{"formula": "Mg2Zr2Al2Te2O15", "sg": "P-1", "xc": "ML-r2SCANh", "static ε_r": 14.5}